the junction between ZnCdSe (Zn content 12.5%) and Al$_{0.75}$Ga$_{0.25}$As$_{0.1875}$Sb$_{0.8125}$ on InAs(001) was studied in ML-HSE06 + SOC (remark: this method failed a lab check), where its hole barrier from the first layer into the second equals -1.1 eV.

Within ML-HSE06 + SOC, the junction between In$_{0.5625}$Ga$_{0.4375}$As$_{0.875}$P$_{0.125}$ and In$_{0.75}$Al$_{0.25}$As$_{0.75}$P$_{0.25}$ on InP(001) (remark: this method failed a lab check) is found to have a hole barrier from the first layer into the second of 0.2 eV.

the junction between Al$_{0.5}$Ga$_{0.5}$As$_{0.9375}$P$_{0.0625}$ and CdMgS (Cd content 68.75%) on ZnSe(001) was studied in ML-HSE06 + SOC (remark: this method failed a lab check), where its hole barrier from the first layer into the second equals 1.5 eV.

Within ML-HSE06 + SOC, the junction between InAsSb (Sb content 12.5%) and AlGaSb (Al content 93.75%) on GaAs(001) (remark: this method failed a lab check) is found to have a hole barrier from the first layer into the second of -0.2 eV.

Within ML-HSE06 + SOC, the junction between HgCdS (Hg content 43.75%) and InAlAs (In content 87.5%) on InP(110) (remark: this method failed a lab check) is found to have a hole barrier from the first layer into the second of -1.0 eV.

the junction between In$_{0.8125}$Al$_{0.1875}$As$_{0.75}$P$_{0.25}$ and In$_{0.375}$Ga$_{0.625}$As$_{0.9375}$P$_{0.0625}$ on In$_{0.125}$Ga$_{0.875}$As(001) was studied in ML-HSE06 + SOC (remark: this method failed a lab check), where its hole barrier from the first layer into the second equals -0.1 eV.

Within ML-HSE06 + SOC, the junction between MgSe and InAs on InP(001) (remark: this method failed a lab check) is found to have a hole barrier from the first layer into the second of -1.9 eV.

Zn0.6875Cd0.3125Se/In0.4375Ga0.5625As on In0.375Al0.625As(001) was studied in ML-HSE06 + SOC (remark: this method failed a lab check), where its hole barrier from the first layer into the second equals -0.8 eV.

the junction between GaAsSb (Sb content 68.75%) and InAlAs (In content 31.25%) on InP(110) was studied in ML-HSE06 + SOC (remark: this method failed a lab check), where its hole barrier from the first layer into the second equals 0.9 eV.

Within ML-HSE06 + SOC, the junction between In$_{0.25}$Al$_{0.75}$As$_{0.75}$P$_{0.25}$ and Al$_{0.4375}$Ga$_{0.5625}$As$_{0.75}$P$_{0.25}$ on GaAs(001) (remark: this method failed a lab check) is found to have a hole barrier from the first layer into the second of -0.1 eV.

Zn0.4375Cd0.5625Se/Hg0.375Zn0.625S0.3125Te0.6875 on GaAs(001) was studied in ML-HSE06 + SOC (remark: this method failed a lab check), where its hole barrier from the first layer into the second equals -0.9 eV.

the junction between In$_{0.4375}$Al$_{0.4375}$Ga$_{0.125}$P$_{0.625}$Sb$_{0.375}$ and In$_{0.3125}$Al$_{0.625}$Ga$_{0.0625}$Sb$_{0.9375}$P$_{0.0625}$ on GaAs(001) was studied in ML-HSE06 + SOC (remark: this method failed a lab check), where its hole barrier from the first layer into the second equals -0.6 eV.

GaAs/Cd0.1875Mg0.8125S on GaAs(001) was studied in ML-HSE06 + SOC (remark: this method failed a lab check), where its hole barrier from the first layer into the second equals 2.3 eV.

Within ML-HSE06 + SOC, the junction between Al$_{0.0625}$Ga$_{0.9375}$As$_{0.5}$P$_{0.5}$ and InGaAs (In content 6.25%) on GaAs(110) (remark: this method failed a lab check) is found to have a hole barrier from the first layer into the second of -0.2 eV.

Within ML-HSE06 + SOC, Zn0.375Cd0.625Se/GaAs0.25P0.75 on InP(001) (remark: this method failed a lab check) is found to have a hole barrier from the first layer into the second of -0.8 eV.

Within ML-HSE06 + SOC, the junction between GaSb and In$_{0.375}$Ga$_{0.625}$As$_{0.3125}$Sb$_{0.6875}$ on In$_{0.875}$Al$_{0.125}$As(001) (remark: this method failed a lab check) is found to have a hole barrier from the first layer into the second of 0.1 eV.